# A fitted model's guesses for real and hypothetical materials (not simulated directly)

ML-r²SCAN+rVV10 predicts that Bi3Na3SiSe8 (space group R-3m) (T = 300 K) has an isotopically pure lattice thermal conductivity of 1.0 W/mK.
ML-DFT-r2SCAN gives AgZn3Sn4O12 (space group C2) (T = 300 K) an isotopically pure lattice thermal conductivity of 4 W/mK.
ML-DFT-r2SCAN predicts that HfTiSi2O8 (space group I-4m2) (at 300 K) has an isotopically pure lattice thermal conductivity of 11 W/mK.
ML-DFT-r2SCAN gives ZrBe2O4 (space group P4122) an average lattice thermal conductivity κL at 300 K without isotope scattering (Boltzmann transport equation, r2SCAN) of 7 W/mK.
ML-DFT-r2SCAN gives Y2Ca3Sb4 (space group P212121) (temperature: 300) an average lattice thermal conductivity κL at 300 K without isotope scattering (Boltzmann transport equation, r2SCAN) of 1.4 W/mK.
ML-DFT-r2SCAN gives PN (phosphorus mononitride) (space group Cmm2) (T = 300 K) an isotopically pure lattice thermal conductivity of 98 W/mK.
ML-r²SCAN+rVV10 predicts that In2Ba5Se6 (space group R-3m) has an average lattice thermal conductivity κL at 300 K without isotope scattering (Boltzmann transport equation, r2SCAN) of 1.6 W/mK.
ML-r²SCAN+rVV10 predicts that In2HgSe2Te2 (space group P1) (T = 300 K) has an isotopically pure lattice thermal conductivity of 1.3 W/mK.
ML-DFT-r2SCAN predicts that Al2Te3 (aluminum telluride) (space group Cc) has an average lattice thermal conductivity κL at 300 K without isotope scattering (Boltzmann transport equation, r2SCAN) of 4 W/mK.
ML-DFT-r2SCAN predicts that C14H12N4O5 (space group P-1) has an average lattice thermal conductivity κL at 300 K without isotope scattering (Boltzmann transport equation, r2SCAN) of 1.5 W/mK.
ML-DFT-r2SCAN predicts that BaTa2O6 (barium metatantalate) (space group P4/mmm) (T = 300 K) has an isotopically pure lattice thermal conductivity of 7 W/mK.
ML-DFT-r2SCAN predicts that Rb2LaAgB2O6 (space group P21/c) (temperature: 300) has an average lattice thermal conductivity κL at 300 K without isotope scattering (Boltzmann transport equation, r2SCAN) of 0.8 W/mK.